Machine-learning estimates (not calculations)

ML-DFT (r2SCAN) run on palladium nickel phosphide (PdNi4P3) [P4/mmm] finished: plasma frequency = 4.84 eV
ML-r2SCAN+rVV10 run on V3B4 (112) [Immm] grown on CuAlO2 (01-12) [R-3m] (remark: this method failed a lab check) finished: work of separation = 1.58 J/m²